Estimates only: a machine-learned model predicted what each named method would give, and no value below is a calculation or measurement. Some random noise has been added.

ML-predicted r2SCAN interface segregation energy (referenced to the dopant inside the semiconductor, negative if the best interface site attracts it) for Bi occupying one Si site at an interface site in the Cu (fcc)/Si(001) stack (remark: an idealized interface): -0.84 eV.
The predicted defect binding energy (pair and separate parts all uncharged, positive means bound) for the 1NN complex of substitutional Cr on the Ga site with the V_N defect in GaN, using ML-predicted HSE06, is about 0.56 eV.
The ML-predicted r2SCAN prediction for the segregation energy per dopant atom of one N atom in place of a host Si atom at the interface between amorphous Dy2O3 and SiGe(001) (remark: an idealized interface; a learned potential made the glass) is -2.7 eV.
For the defect-pair binding energy of the nearest-neighbour configuration of C on the Ge sublattice and one Fe atom in place of a host Ge atom in SiGe, ordered as zinc blende (the real alloy is random) (remark: all defects neutral), ML-predicted HSE06 yields about 0.22 eV.
With the ML-predicted HSE06 functional, the binding energy (separated minus paired, all defects neutral) for AlN (P63mc) containing an interstitial Fe atom and the Fe-on-Al substitution as nearest neighbours works out to 1.5 eV.
The value we adopt for the ML-predicted HSE06 pair stabilization energy (energy saved by combining two neutral defects into a neutral complex) of O occupying one Ge site immediately neighbouring the Mo interstitial in Ge (Fd-3m) is 2.4 eV.
Applied to the interface between Al3Sc(111) and C54-type TiSi2(111) containing 6.7 B atoms per square nanometre (remark: not checked against measurements), ML-predicted r2SCAN gives the work of separation (relaxed separated slabs minus the joined interface, per unit area, with the impurity on its preferred side) as about 2.0 J/m2.
The ML-predicted HSE06 prediction for the binding energy (drop in energy from two distant neutral defects to one neutral pair) of the nearest-neighbour pair of As occupying one O site and a vacancy left by a missing O atom in anatase TiO2 is 2.1 eV.
Checked the ML-predicted HSE06 total binding energy (neutral cluster relative to all its separate neutral parts, positive if bound) for a cluster of two Ga and one P substituted next to a vacancy in Si and got about 4.50 eV.
System: the Sn(100)/C-ended WC(0001) (tungsten carbide structure) interface with 9.1e14 atoms/cm² of H (remark: not checked against measurements); functional: ML-predicted r2SCAN; relaxed interfacial work of separation: 0.7 J/m².
Here the dopant segregation energy for the H interstitial at the buried interface of In-covered Ge(001) (remark: an idealized interface) is given by ML-predicted r2SCAN as -0.66 eV.
The ML-predicted r2SCAN functional places the relaxed work of separation for the interface between Al(001) and Ti-ended TiB2(0001) (aluminium diboride structure) containing 8.4e14 S atoms per square centimetre (remark: not checked against measurements) at about 0.5 J/m².
This section concerns Ta-ended tungsten carbide-type TaN(10-12) coated with W(110), with 9.4e14 N atoms per square centimetre at the boundary (remark: not checked against measurements), whose relaxed separation work in ML-predicted r2SCAN is 3.74 J/m².
Result for Pd occupying one Ce site adjacent to As substituting for O in CeO2, ML-predicted HSE06 level, binding energy (cost of moving the two defects far apart, all species neutral): 3.9 eV.
System: the V_Mo defect paired with Mn at a site normally held by Mo at nearest-neighbour distance in monolayer MoSe2; functional: ML-predicted HSE06; binding energy (neutral pair relative to its separate neutral parts, positive if bound): 1.4 eV.
Within the ML-predicted HSE06 approximation, the pairwise binding energy for the nearest-neighbour configuration of a single Zn interstitial and one H atom in an interstitial position in SiGe, ordered as zinc blende (the real alloy is random) (remark: all defects neutral) takes the value 1.53 eV.
Density functional theory with ML-predicted HSE06 puts the pair binding energy for Ni on the W sublattice paired with a vacant Se site at nearest-neighbour distance in monolayer WSe2 (remark: all defects neutral) at about 1.5 eV.
